Calculated results with some random noise added

sapphire (Al2O3), Ge on the Al site beside a Cl_O substitution | approximate HSE06 | energy released by the reaction Cl_O(+1) + Ge_Al(-1) → Cl_O–Ge_Al(0): 0.87 eV
4H-SiC, nearest-neighbour pair of the P-on-Si substitution and Mg substituting for Si | approximate HSE06 | stabilization energy of the pair in Mg_Si(-1) + P_Si(+1) → Mg_Si–P_Si(0): 0.7 eV
monoclinic HfO2, N-on-O substitution with substitutional La on the Hf site as its nearest neighbour | approximate HSE06 (remark: La_Hf–N_O(+4) may not be converged; the host may rearrange around La_Hf–N_O(+3); the host may rearrange around La_Hf–N_O(+4)) | +4/+3 level below the conduction band minimum: 4.82 eV
alpha-quartz SiO2 in P3221, carbon replacing a silicon atom | approximate HSE06 (remark: some electrons of C_Si(-2) may be the host's own; the host may rearrange around C_Si(-2)) | transition level for 0/-2 relative to the VBM: 7.53 eV